{"formula": "1L palladium disulfide supported on copper (111)", "xc": "ML-r²SCAN+rVV10 with HSE06 band edges", "remark": "this method failed a lab check", "ΦBn [eV]": 0.58}
{"formula": "Ge4Os3O14", "sg": "Pmn21", "case": "(010)-oriented surface", "xc": "an ML model of the study of adsorption in HSE06+D4 (starting from r²SCAN+rVV10's structures)", "ΔE_H* (HSE06+D4) [eV]": -1.11}
{"formula": "In16.4Si8.2Al6.7Sn5.9O62.8 glass", "xc": "ML-r²SCAN+rVV10", "remark": "a learned potential made the glass", "mass per unit volume [g/cm³]": 5.24}
{"formula": "CsCa4YSb4", "sg": "Pnma", "xc": "ML-DFT (r2SCAN)", "estimated energy gap [eV]": 1.43}